Surrogate-model predictions

{"formula": "AuZn(110)/CoSn2(100) interface", "xc": "ML-r²SCAN+rVV10", "separation work [J m-2]": 1.66}
{"formula": "Pnma SrNbO3(010) on C2/m CuAl(001)", "xc": "ML-r²SCAN+rVV10", "separation work [J m-2]": 2.25}